Task: estimate the ML-r2SCAN+rVV10 result for orthorhombic zinc aluminum sulfide (ZnAl2S4) in Cmc21, #36 (at 300 kelvin).
Answer: monoisotopic lattice thermal conductivity 11.2 W/mK

Q: What does ML-HSE06+SOC give for SiGe (Ge fraction 0.71875)/InAlP (In fraction 0.3125) grown on GaAs(110) (remark: this method failed a lab check)?
A: The valence band offset of Si0.28125Ge0.71875 with respect to In0.3125Al0.6875P is 1.22 eV.

Q: What does ML-DFT-PBEsol give for Y2V9Cu8Si7 in P1?
A: The shear modulus G is 83 GPa.

Task: estimate the ML-r2SCAN+rVV10 with HSE06 band edges result for cubic SrF2 (111) on a cubic K2PtCl6 (111) substrate.
Answer: valence band offset of SrF2 with respect to K2PtCl6 -1.72 eV

Task: estimate the ML-DFT-r2SCAN result for the neutral mercury vacancy (V(Hg)) in monoclinic Hg2As3PO12 in C2/m, #12 (Hg-rich conditions).
Answer: formation energy E_f 3.65 eV

Task: estimate the ML model of a dielectric-dependent hybrid+SOC result for LaSc0.25In0.75O3/Ba0.5Ca0.5TiO3 on CaSnO3(001) (remark: this method failed a lab check).
Answer: conduction band offset of Ba0.5Ca0.5TiO3 with respect to LaSc0.25In0.75O3 -2.23 eV

Q: What does ML-DFT-r2SCAN give for the neutral manganese vacancy (V(Mn)) in cubic Ta2MnRu in Fm-3m, #225 (Mn-rich conditions)?
A: The formation energy E_f is 1.20 eV.

Task: estimate the ML-HSE06+SOC result for SiGe (Ge fraction 0.5625)/SiGe (Ge fraction 0.0625) grown on GaP(001) (remark: this method failed a lab check).
Answer: conduction band offset of Si0.9375Ge0.0625 with respect to Si0.4375Ge0.5625 -0.28 eV

Task: estimate the ML-PBE0 result for monoclinic BaCa5O6 in C2/m, #12.
Answer: electronic contribution to the dielectric constant 3.43

Q: What does ML-DFT-HSE06 give for a (131) slab of monoclinic oxovanadium(V) phosphate (VPO5) in C2/m, #12 (from the bulk band edges)?
A: The ionization potential is 9.50 eV.

Q: What does ML-DFT-r2SCAN give for the (10-11) surface of Mn3Ni2 in P63/mmc?
A: The surface energy γ is 1.98 J/m^2.

Task: estimate the ML-r2SCAN+rVV10 with HSE06 band edges result for orthorhombic Nb3B4 (001)/cubic RbCl (100) (remark: this method failed a lab check).
Answer: Ec − EF at the interface 0.60 eV

Q: What does ML-DFT-r2SCAN give for La10In2Ga3Pd15 in Pmmm?
A: The plasma energy ħω_p is 2.81 eV.

Task: estimate the ML-r2SCAN+rVV10 with HSE06 band edges result for a chlorine substitutional on sulfur (Cl(S)) in orthorhombic CsSmSiS4 in P212121, #19 (growth conditions giving the lowest defect formation energy) (remark: further charges may be stable).
Answer: formation energy (EF = Eg/2) 0.77 eV

Task: estimate the ML-DFT-r2SCAN result for orthorhombic K6In6Sn2Se11 in Pccm, #49.
Answer: high-frequency dielectric constant ε∞ (r2SCAN) 6.51

Q: What does ML-r2SCAN+rVV10 give for monolayer HfS2 on Ga(010)?
A: The unrelaxed W_sep is 0.63 J/m^2.

Q: What does ML-r2SCAN+rVV10 with HSE06 band edges give for O on Ba's site in Ba4SeO3 in R3m (in the growth that favours it most) (remark: further charges may be stable)?
A: The formation energy (EF = Eg/2) is 2.15 eV.

Task: estimate the ML-DFT-r2SCAN result for a-Si0.79B0.11Sr0.1O1.845 (remark: a learned potential made the glass).
Answer: total dielectric constant (electronic + ionic) 4.84

Q: What does ML-DFT-r2SCAN give for a dilute Hf solute in Rh in Fm-3m?
A: The E_sol relative to the pure solute element is -2.62 eV.

Q: What does ML-r2SCAN with HSE06 band edges give for GaAs (110) with a ZrNi3 overlayer (remark: this method failed a lab check)?
A: The Ec − EF at the interface is 0.51 eV.

Task: estimate the ML-DFT-HSE06 result for hexagonal Sc3GeS2 in P6322, #182.
Answer: estimated bandgap energy 0.00 eV

Task: estimate the ML-r2SCAN+rVV10 with HSE06 band edges result for hexagonal Zr (0001)/tetragonal TbPO4 (100) (remark: this method failed a lab check; 4f levels left out).
Answer: Ec − EF at the interface 2.59 eV

Q: What does an ML model of a learned potential give for a-Si0.96Y0.04O1.98?
A: The density ρ is 2.28 g/cc.

Q: What does ML-r2SCAN+rVV10 give for a-Sb0.11Te0.64Se0.25 (remark: a learned potential made the glass)?
A: The density ρ is 5.55 g/cc.